This document contains no calculations or measurements, only machine-learned estimates of what each named method would give. Some random noise has been added.

Property: E_bind for neutral pair from neutral constituents (energy released on pairing); system: Li on Si's site next to S on Si's site in zinc-blende SiGe (F-43m, an ordered alloy); ML-HSE06 value: 1.9 eV.
ML-r²SCAN puts the relaxed work of separation for the Ni(111)/RuO2(110) (rutile structure) interface with 5.1e14 atoms/cm² of sulfur (remark: not checked against measurements) at about 1.2 J m⁻².
Within ML-r²SCAN, the film-substrate work of separation (including relaxation, with the impurity remaining on the surface where it is more stable) for Cr(110) on YOF(0001) (rhombohedral oxyfluoride structure) with chlorine at a dose of 1.2e15 cm^-2 where the two meet (remark: not checked against measurements) comes to about 0.1 J m⁻².
The ML-HSE06 result for the binding energy (positive if they attract) (between neutral defects) of a bromine dopant on an arsenic site neighboring the sodium interstitial in cubic BAs is about 1.30 eV.
Entry for the Sb(0001)/AlN(11-20) (wurtzite structure) junction incorporating chlorine at 4.7 atoms per nm² (remark: this method failed its lab check): ML-r²SCAN+rVV10 relaxed separation work = 0.7 J m⁻².
Within the ML-HSE06 approximation, the binding energy E_b (neutral defects, energy released on pairing) for Ru on Sc's site next to interstitial Au in cubic Sc2O3 (Ia-3) takes the value 0.67 eV.
For the Ru_Si–Hf_Zr center in zircon (ZrSiO₄), the ML-HSE06 pair binding energy (energy cost of separating the pair) for neutral pair from neutral constituents is about 0.59 eV.
For the relaxed separation work for Pt(111) on CeO2(111) (fluorite structure) with an amount of nitrogen equivalent to 1/2 ML between them (remark: not checked against measurements), the ML-r²SCAN value is about 0.6 J m⁻².
The ML-HSE06 value of the binding energy Eb (isolated defects minus complex) for neutral defects for interstitial Ag next to interstitial B in hexagonal La2O3 (P-3m1) is 2.02 eV.
The binding energy of the complex (positive means attraction) for neutral defects that ML-HSE06 assigns to the (As_N + Liᵢ) complex in zincblende boron nitride is -0.1 eV.
Method: ML-r²SCAN; property: segregation energy (negative when the best interface site is more stable than a site inside the semiconductor); structure: the nitrogen interstitial at the interface between Y3Si5 and Ge(111) (remark: an idealized interface); value: -3.7 eV.
At the ML-HSE06 level, the attachment energy (one extra neutral interstitial joining a neutral cluster, positive if bound) for interstitial fluorine attached to a complex of one vacancy and three As on adjoining lattice sites in Si (silicon) is 2.7 eV.
We consider palladium at an interstitial site at the interface between Rh2Ge and Si(001) (remark: an idealized interface), for which the ML-r²SCAN segregation energy (negative when the best interface site is more stable than a site inside the semiconductor) is about -1.6 eV.
System: the Sc–Sr complex (Sc_{i}–Sr_{Sn}) in α-tin(II) oxide; functional: ML-HSE06; binding energy (positive if they attract) (between neutral defects): 0.68 eV.
Our ML-HSE06 estimate of the pairing energy (neutral defects, energy released on pairing) for the complex formed by a palladium dopant on an aluminum site and interstitial vanadium in alpha-Al$_2$O$_3$ is about 3.8 eV.
When YC2 (relaxed from COD 1532420) on Ge(111) with phosphorus on the Ge sublattice at the interface (remark: an idealized interface) is treated with ML-r²SCAN, the dopant segregation energy (positive if the dopant prefers the semiconductor interior to every interface site) is -2.0 eV.
ML-r²SCAN puts the separation energy per unit area (after relaxation, impurity kept on the side that minimizes the energy) for Co(0001) on Ga2O3(100) (β-gallia structure) with 3.8 atoms/nm² of fluorine between them (remark: not checked against measurements) at about 0.3 J m⁻².
If ML-r²SCAN+rVV10 is used for Cu(001) in contact with Ta3N5(110) (pseudobrookite structure) across an interface containing 6.2e14 chlorine atoms per square centimetre (remark: this method failed its lab check), the resulting relaxed work of separation is 0.61 J m⁻².
